Rough figures, taken from calculations and perturbed at random.

The valence band offset (AlAs0.5Sb0.5 relative to GaAs0.3125Sb0.6875) obtained with approximate HSE06+SOC for the AlAs1−xSbx (x = 0.5)/GaAs1−xSbx (x = 0.6875) heterojunction (substrate: InP(001)) is about -0.8 eV.
Here the valence band offset (CaHf0.5Ge0.5O3 relative to NaTaO3) for the CaHfxGe1−xO3 (x = 0.5)/sodium tantalate heterojunction (substrate: CaHf0.5Ge0.5O3(001)) is given by approximate dielectric-dependent hybrid+SOC as 0.0 eV.
We consider GaAs0.625Sb0.375/In0.25Al0.1875Ga0.5625As0.6875Sb0.3125 on InAs0.0625P0.9375(001), for which the approximate HSE06+SOC valence band offset (GaAs0.625Sb0.375 relative to In0.25Al0.1875Ga0.5625As0.6875Sb0.3125) is about 0.05 eV.
Modelling the Si1−xGex (x = 0.625)/Si1−xGex (x = 0.21875) heterojunction (substrate: Si0.75Ge0.25(001)) with approximate HSE06+SOC, one finds that the valence band offset (Si0.375Ge0.625 relative to Si0.78125Ge0.21875) is about 0.44 eV.
According to approximate HSE06+SOC, the valence band offset (GaAs relative to Al0.1875Ga0.8125As) for the gallium arsenide/AlxGa1−xAs (x = 0.1875) heterojunction (substrate: GaAs(001)) equals about 0.0 eV.
